Surrogate-model predictions (not simulated directly):

We ran ML-r²SCAN+rVV10 on β-ThCl4 (001) on tetragonal BaSrTi2O6 (110) [perovskite (100)] (remark: this method failed a lab check) and found that its work of separation is 0.97 J/m².

When P63/mmc Ti2AlC(0001) on P-3m1 SnS2(0001) is calculated with ML-r²SCAN+rVV10 (remark: this method failed a lab check), the work of separation is 4.40 J/m².

We ran ML-r²SCAN+rVV10 on WC-type MoP (10-10) on orthorhombic Rb2P3 (111) (remark: this method failed a lab check) and found that its work of separation is 0.63 J/m².

We ran ML-r²SCAN+rVV10 on R32 Ni3S2(10-11) on I4/mmm Mn2Au(001) (remark: this method failed a lab check) and found that its work of separation is 2.46 J/m².

When hexagonal Pd2Si (10-10) on δ-NbN (100) is calculated with ML-r²SCAN+rVV10 (remark: this method failed a lab check), the work of separation is 2.14 J/m².

When P6/mmm TaB2(0001) on R-3c Ba3W2O9(11-20) is calculated with ML-r²SCAN+rVV10 (remark: this method failed a lab check), the work of separation is 0.91 J/m².

We ran ML-r²SCAN+rVV10 on R-3 ZnGeO3(0001) on Pna21 MgGeN2(010), fit 2 (remark: this method failed a lab check) and found that its work of separation is 1.58 J/m².

We ran ML-r²SCAN+rVV10 on hexagonal Li3P (0001) on cuprite Cu2O (111) (remark: this method failed a lab check) and found that its work of separation is 1.47 J/m².

When Fm-3m GeTe(100) on Fm-3m BaS(100) is calculated with ML-r²SCAN+rVV10 (remark: this method failed a lab check), the work of separation is 0.53 J/m².

We ran ML-r²SCAN+rVV10 on cubic YPd3 (111) on cubic Xe (111) (remark: this method failed a lab check) and found that its work of separation is 0.32 J/m².

We ran ML-r²SCAN+rVV10 on hexagonal Ti2GaC (0001) on cubic C (111) (remark: this method failed a lab check) and found that its work of separation is 6.85 J/m².

When B2 PrMg (100) on tetragonal HfO2 (001), lattice match 3 is calculated with ML-r²SCAN+rVV10 (remark: this method failed a lab check), the work of separation is 1.67 J/m².